Estimated by a model fitted to DFT

Task: estimate the ML-HSE06 result for the complex formed by substitutional As and N at an interstitial site (As_C–N_i) in diamond (carbon).
Answer: pair binding energy (As_C^• + N_i′ → (As_C–N_i)^×, energy cost of separating the pair) 1.54 eV

Q: What does ML-r²SCAN give for S_i migration in GaAs (gallium(III) arsenide) (q=+2)?
A: The migration barrier is 1.12 eV.

Task: estimate the surrogate HSE06 result for the complex formed by C at the In position and K at an interstitial site (C_In–K_i) in bixbyite indium sesquioxide (#206) (remark: shallow levels aren't counted).
Answer: transition level ε(3+/2+) measured down from the CBM 2.45 eV

Q: What does ML-HSE06 give for substitutional manganese on the cerium site paired with substitutional scandium on the cerium site in fluorite CeO₂?
A: The pair binding energy (Mn_Ce′′′ + Sc_Ce′ → (Mn_Ce–Sc_Ce)′′′′, energy cost of separating the pair) is -0.08 eV.

Q: What does surrogate HSE06 give for Br on O's site next to interstitial Mn in monoclinic HfO2 (P21/c)?
A: The pair binding energy (Br_O^• + Mn_i^× → (Br_O–Mn_i)^•, energy cost of separating the pair) is 0.27 eV.

Q: What does ML-predicted HSE06 give for In on Al's site next to N on O's site in α-Al2O3 (R-3c) (remark: shallow levels aren't counted)?
A: The transition level ε(0/-) measured from the VBM is 2.95 eV.

Q: What does estimated HSE06 give for Be on W's site next to Re on W's site in 2H-WSe2 (P63/mmc) (remark: shallow levels aren't counted)?
A: The transition level ε(0/-) measured from the VBM is 0.23 eV.

Q: What does estimated HSE06 give for the complex formed by Mg at the Zr position and W at the Zr position (Mg_Zr–W_Zr) in baddeleyite (zirconium oxide) (remark: shallow levels aren't counted)?
A: The transition level ε(2-/3-) measured from the VBM is 5.16 eV.

Q: What does estimated r²SCAN give for migration of the La_Ga–V_Ga pair in GaP (gallium(III) phosphide) (q=-3)?
A: The migration barrier is 2.46 eV.

Task: estimate the estimated HSE06 result for the complex formed by Al at the Ge position and C at the Si position (Al_Ge–C_Si) in zinc blende GeSi (#216) (alloy in an ordered configuration).
Answer: pair binding energy (neutral pair from neutral constituents, energy cost of separating the pair) 0.38 eV

Q: What does estimated HSE06 give for interstitial Be next to interstitial Be in wurtzite GaN (P63mc) (remark: shallow levels aren't counted)?
A: The transition level ε(2+/+) measured from the VBM is 3.04 eV.

Q: What does estimated HSE06 give for the complex formed by As at the Si position and S at the C position (As_Si–S_C) in 4H-silicon carbide (remark: shallow levels aren't counted)?
A: The transition level ε(3+/2+) measured from the VBM is 1.29 eV.

Q: What does ML-estimated HSE06 give for the complex formed by Ba at the Y position and an O-site vacancy (Ba_Y–V_O) in cubic yttrium(III) oxide (#206)?
A: The pair binding energy (Ba_Y′ + V_O′ → (Ba_Y–V_O)′′, energy cost of separating the pair) is -0.02 eV.

Task: estimate the ML-estimated HSE06 result for Ge on Mg's site next to P on Mg's site in MgO (Fm-3m).
Answer: pair binding energy (Ge_Mg^× + P_Mg′ → (Ge_Mg–P_Mg)′, energy cost of separating the pair) 1.9 eV

Q: What does estimated HSE06 give for the complex formed by Al at the Hf position and a Si-site vacancy (Al_Hf–V_Si) in HfSiO4 (hafnium orthosilicate) (#141)?
A: The pair binding energy (Al_Hf′ + V_Si′′′′ → (Al_Hf–V_Si)′′′′′, energy cost of separating the pair) is -1.02 eV.

Q: What does estimated HSE06 give for the complex formed by P at the Ga position and the Ga self-interstitial (P_Ga–Ga_i) in beta-gallia (remark: shallow levels aren't counted)?
A: The transition level ε(5+/3+) measured from the VBM is 2.25 eV.

Task: estimate the ML-predicted r²SCAN result for Sn_i migration in garnet Y3Al5O12 (#230) (q=+4).
Answer: migration barrier 1.6 eV

Q: What does surrogate HSE06 give for Zr on Zn's site next to a vacancy of In in InGaZnO4 (P2/m) (an ordered alloy) (remark: shallow levels aren't counted)?
A: The transition level ε(0/-) measured from the VBM is 1.05 eV.

Q: What does surrogate HSE06 give for Fe on Al's site next to Na on Al's site in rhombohedral LaAlO3 (R-3c)?
A: The pair binding energy (neutral pair from neutral constituents, energy cost of separating the pair) is 0.54 eV.

Task: estimate the surrogate HSE06 result for Fe on Si's site next to interstitial Na in α-quartz SiO2 (P3221).
Answer: pair binding energy (Fe_Si′ + Na_i′ → (Fe_Si–Na_i)′′, energy cost of separating the pair) 0.2 eV

Task: estimate the surrogate r²SCAN result for migration of the W_In–V_In pair in InP (indium(III) phosphide) (q=0).
Answer: migration barrier 2.31 eV

Q: What does ML-predicted HSE06 give for As on O's site next to N on O's site in Si2N2O (Cmc21)?
A: The pair binding energy (p-type limit, E_F = E_v, energy cost of separating the pair) is 1.53 eV.

Task: estimate the surrogate HSE06 result for the complex formed by Fe at the Al position and Si at the Al position (Fe_Al–Si_Al) in AlN (aluminum nitride).
Answer: pair binding energy (Fe_Al^× + Si_Al^• → (Fe_Al–Si_Al)^•, energy cost of separating the pair) 0.04 eV

Q: What does ML-estimated HSE06 give for the complex formed by Re at the B position and vanadium at an interstitial site in BN (boron nitride) (#216) (remark: shallow levels aren't counted)?
A: The transition level ε(3+/2+) measured from the VBM is 1.86 eV.

Q: What does ML-estimated HSE06 give for the complex formed by B at the Al position and the Al self-interstitial (B_Al–Al_i) in AlAs (aluminum arsenide)?
A: The pair binding energy (p-type limit, E_F = E_v, energy cost of separating the pair) is 0.36 eV.

Task: estimate the ML-predicted HSE06 result for the complex formed by Li at an interstitial site and Li at an interstitial site (Li_i–Li_i) in Ge (germanium).
Answer: pair binding energy (Li_i^• + Li_i^• + 2 e⁻ → (Li_i–Li_i)^×, energy cost of separating the pair) 0 eV

Task: estimate the surrogate HSE06 result for Ga on Sn's site next to Si on Sn's site in α-SnO (P4/nmm).
Answer: pair binding energy (neutral pair from neutral constituents, energy cost of separating the pair) 0.12 eV

Q: What does surrogate HSE06 give for N on S's site next to interstitial Cr in 2H-WS2 (P63/mmc)?
A: The pair binding energy (N_S′ + Cr_i^•• → (N_S–Cr_i)^•, energy cost of separating the pair) is 1.52 eV.

Task: estimate the ML-estimated HSE06 result for C_i migration in ZnSe (zinc(II) selenide) (q=+4).
Answer: migration barrier 1.35 eV

Q: What does ML-estimated HSE06 give for the complex formed by a Si-site vacancy and Cr at an interstitial site (V_Si–Cr_i) in beta-silicon nitride (#176)?
A: The pair binding energy (V_Si′′′ + Cr_i^• → (V_Si–Cr_i)′′, energy cost of separating the pair) is 5.48 eV.

Task: estimate the surrogate HSE06 result for Ge on Hf's site next to Si on Zr's site in HfZrO4 (Pc) (an ordered alloy).
Answer: pair binding energy (Ge_Hf^× + Si_Zr^× → (Ge_Hf–Si_Zr)^×, energy cost of separating the pair) 0.55 eV

Task: estimate the ML-estimated HSE06 result for Mo migration by the interstitial mechanism in TiO2 (P42/mnm) (rutile, charge +6).
Answer: migration barrier 1.26 eV